Estimated by a model fitted to DFT

## HfTe$_2$(0001) [P$\bar{3}$m1] on NiGe(011) [Pnma]
surrogate r2SCAN+rVV10 results
work of separation per unit area: 0.54 J/m^2